Compound  Space group  Theory  E_form [eV/atom]
Ta8Mn4Co9Rh3  C2/m, No. 12  ML-r2SCAN  -0.21